## interface between YPt$_{2}$ and 3C-SiC (100)
ML-r2SCAN with HSE06 band edges results
remark: this method failed a lab check
n-type Schottky barrier height: 0.7 eV

## monoclinic Nb$_{3}$Mg$_{2}$Gd$_{2}$Si$_{2}$N$_{11}$ [P2$_{1}$, monoclinic], calculated at 300 K
ML-r2SCAN+rVV10 results
phonon thermal conductivity of the isotopically pure crystal: 5 W/m·K

## interface between Ag$_{3}$Sb and Si (100), with Ca segregated at the interface
ML-r2SCAN results
interfacial energy γ: 0.4 J/m²

## orthorhombic AlTi$_{2}$Zr$_{3}$Si$_{2}$C [Cmcm, orthorhombic]
ML-r2SCAN results
predicted band gap E$_{g}$: 0.0 eV

## amorphous Si27S19Te54
ML-r2SCAN+rVV10 results
remark: a learned potential made the glass
formation energy: -0.1 eV atom⁻¹

## monoclinic Pt$_{2}$MgB$_{2}$ [C2/m, monoclinic]
ML-r2SCAN results
plasma energy: 4.3 eV

## monoclinic Ni$_{4}$Cr$_{7}$Ba$_{2}$Ge$_{3}$ [P2/m, monoclinic]
ML-r2SCAN results
plasma energy: 1.7 eV

## tetragonal La$_{2}$SrO$_{4}$ (1 0 2) [I-42d, tetragonal], from the bulk band edges
ML-r2SCAN results
ionization energy: 4.5 eV

## monoclinic Zn$_{2}$Ba$_{6}$Sb [P2$_{1}$/c, monoclinic]
ML-r2SCAN results
heat of formation: -0.4 eV atom⁻¹

## film of crystalline Ti$_{3}$AlN$_{4}$ on Al$_{2}$O$_{3}$
ML-r2SCAN results
remark: a learned potential made the glass
work per unit area to separate the interface without relaxation: 1.4 J/m²

## cubic BiVFe$_{2}$ [Fm-3m, cubic]
ML-r2SCAN results
α$_{V}$/3 at 300 K: 17 ×10⁻⁶ K⁻¹

## Tl (10-10) contact to 1L-BiOBr
ML-r2SCAN+rVV10 with HSE06 band edges results
remark: this method failed a lab check
n-type Schottky barrier height: -0.5 eV